At the ML-r²SCAN level, Ba4SrO4 [I4mm] (remark: without LO-TO splitting) shows a highest optical phonon frequency at Γ of 332 cm^-1. At the ML-r²SCAN level, orthorhombic Cu(AsF6)F [Imma] (remark: without LO-TO splitting) shows a highest optical phonon frequency at Γ of 764 cm^-1. At the ML-r²SCAN level, tetragonal Ba4GeSiB4O14 [P-4] (remark: without LO-TO splitting) shows a highest optical phonon frequency at Γ of 1201 cm^-1. According to ML-r²SCAN, Ac2MgS4 [I4/mmm] (remark: without LO-TO splitting) has a highest optical phonon frequency at Γ of 369 cm^-1. At the ML-r²SCAN level, C2IrGa8 [P-4m2] (remark: without LO-TO splitting) shows a highest optical phonon frequency at Γ of 617 cm^-1. According to ML-r2SCAN+rVV10, rhombohedral Mg2OSe [R3m] (remark: without LO-TO splitting) has a highest optical phonon frequency at Γ of 511 cm^-1. At the ML-r²SCAN level, triclinic La3TaO7 [P-1] (remark: without LO-TO splitting) shows a highest optical phonon frequency at Γ of 796 cm^-1. At the ML-r²SCAN level, trigonal Rb2Mo3O9(SeO3) [P31c] (remark: without LO-TO splitting) shows a highest optical phonon frequency at Γ of 977 cm^-1. According to ML-HSEsol, orthorhombic Sc2Zn2Fe2Se7S [Pnma] (remark: without LO-TO splitting) has a highest optical phonon frequency at Γ of 343 cm^-1. According to ML-r²SCAN, monoclinic Ag2SiF6 (silver hexafluorosilicate) [P21/c] (remark: without LO-TO splitting) has a highest optical phonon frequency at Γ of 746 cm^-1. At the ML-r2SCAN+U level, Ba4Ca3MnO8 [I-43m] (remark: without LO-TO splitting) shows a highest optical phonon frequency at Γ of 480 cm^-1. According to ML-r²SCAN, B3AuO6 [P-1] (remark: without LO-TO splitting) has a highest optical phonon frequency at Γ of 1553 cm^-1.